Output of a DFT surrogate for possibly hypothetical materials.

Cu2ZnGeS4 in Pmn21, Zr on Zn's site / ML-hybrid DFT (HSE06) (remark: further charges may be stable) / acceptor ionization energy (0/-): 1.74 eV
orthorhombic PdSbS(100) surface in Pbca, no. 61, from the bulk band edges / ML-DFT (r2SCAN) / ionisation energy: 5.30 eV
orthorhombic Ti$_3$In$_{15}$Au$_3$Se$_{28}$ in P2$_1$2$_1$2, no. 18 / ML-r2SCAN+rVV10 / bulk modulus B$_0$: 47.1 GPa
rhombohedral Sr$_2$Ge$_7$O$_{16}$ in R$\bar{3}$, no. 148 / ML-DFT (r2SCAN) / α$_V$/3 at 300 K: 6.2 ppm/°C
trigonal CsLiZn$_2$As$_2$(10$\bar{1}$1) surface in P$\bar{3}$m1, no. 164 / ML-r2SCAN+rVV10 / E$_{surf}$: 0.55 J m⁻²
monoclinic Ti$_3$H$_5$Ge$_4$ in P2$_1$, no. 4 / ML-DFT (r2SCAN) / predicted band gap E$_g$: 0.00 eV
tetragonal Pd$_4$Rh$_4$Si in P4/nbm, no. 125 / ML-DFT (r2SCAN) / predicted band gap E$_g$: 0.00 eV
cubic Hf$_3$MgRuYN in F$\bar{4}$3m, no. 216 / ML-DFT (r2SCAN) / predicted band gap E$_g$: 0.00 eV
orthorhombic In$_2$Te$_3$O$_{12}$ in Pbcn, no. 60, Te_In–In_Te double antisite, charge: 0 / ML-DFT (r2SCAN) / energy cost of swapping two nearby atoms: 2.48 eV
CrV7Si3BO16 in R3m / ML-DFT (r2SCAN) / elastic shear modulus: 98 GPa
orthorhombic Sr$_2$YGaS$_5$ in Cmc2$_1$, no. 36 / ML-DFT (r2SCAN) / effective hole mass: 1.36 m_0
Co4ClSe7 in P21 / ML-DFT (r2SCAN) / elastic shear modulus: 47.0 GPa
orthorhombic AgTaP$_2$O$_6$(P$_2$O$_7$) in P2$_1$2$_1$2$_1$, no. 19, interstitial Na / an ML model of the study of a defect (r2SCAN, against HSE06's band edges, with one trapped carrier's self-interaction removed) (remark: further charges may be stable) / E$_{form}$ (mid-gap Fermi level, growth conditions favoring the defect): 0.67 eV
hexagonal AlIr$_2$In in P6$_3$/mmc, no. 194 / ML-DFT (r2SCAN) / elastic shear modulus: 62 GPa
La3Au2Ga in Pnma / ML-DFT (r2SCAN) / plasma frequency: 1.82 eV
Ge$_{0.625}$Si$_{0.375}$/Sn$_{0.03125}$Ge$_{0.96875}$ heterojunction, coherently strained to (110)-oriented Si$_{0.75}$Ge$_{0.25}$ / ML-HSE06 + spin-orbit coupling (remark: this method failed a lab check) / VBM of the first layer relative to the second layer: -0.48 eV
orthorhombic Mg$_2$Ga$_6$Sn(101) surface in Imm2, no. 44 / ML-DFT (r2SCAN) / work function: 4.09 eV
trigonal Tl$_2$WO$_4$ (thallium(I) tungstate) in P$\bar{3}$m1, no. 164 / ML-r2SCAN+rVV10 / electron effective mass m*: 1.10 m_0
Y2(CN2)3 in R-3c, interstitial Cu, in the growth that favours it most / ML-r2SCAN with HSE06 band edges (remark: further charges may be stable) / formation energy (E$_F$ = E$_g$/2): 1.60 eV
SrSi on diamond(110) / ML-DFT (r2SCAN) / specific interface energy γ$_i$: 3.95 J m⁻²
trigonal PbV$_2$O$_6$ (lead metavanadate) in P$\bar{3}$1m, no. 162 / ML-DFT (r2SCAN) / bulk modulus B$_0$: 120 GPa
CaGdSc2Sn3 in P63/mmc, Sc migration by the vacancy mechanism, path: the easiest / ML-r2SCAN on a learned potential's paths / migration barrier: 1.21 eV
Si–B–Sr–O glass (25.9 at.% Si, 6 at.% B, 3.6 at.% Sr and 64.5 at.% O) / ML-r2SCAN with HSE06's shift (remark: a learned potential made the glass; this method failed a lab check) / predicted optical gap E$_{opt}$ from Tauc extrapolation: 7.11 eV
orthorhombic Sr$_{18}$Ni$_9$O$_{35}$ in Immm, no. 71 / ML-DFT (r2SCAN) / predicted band gap E$_g$: 0.00 eV
ScW7 in Im-3m, (110) surface / ML-DFT (r2SCAN) / E$_{ads}$ of H$_2$O (r2SCAN): -0.84 eV
Si0.0625Ge0.9375/Si0.96875Sn0.03125 on Si(001) / ML-HSE06 + spin-orbit coupling (remark: this method failed a lab check) / VBM of the first layer relative to the second layer: 0.86 eV
trigonal SrSiBH(11$\bar{2}$0) surface in P3m1, no. 156 / ML-DFT (r2SCAN) / E$_{surf}$: 1.07 J m⁻²
Rh-doped Mo at 750 K / ML-DFT (r2SCAN) / free energy of solute segregation to grain boundaries: -1.23 eV
monoclinic Y$_2$CoSi$_2$ in C2/m, no. 12 / ML-DFT (r2SCAN) / bulk modulus B$_0$: 98 GPa
film of TiPt$_8$ on CdS(10$\bar{1}$0) / ML-r2SCAN with HSE06 band edges (remark: this method failed a lab check) / electron Schottky barrier: 0.29 eV
trigonal Mg$_7$Zn$_4$GeO$_{12}$ in P3m1, no. 156 / ML-hybrid DFT (HSE06) / predicted band gap E$_g$: 2.27 eV
amorphous As29Ge12Mg39Se20 / ML-r2SCAN with HSE06's shift (remark: a learned potential made the glass; this method failed a lab check) / predicted optical gap E$_{opt}$ from Tauc extrapolation: 1.81 eV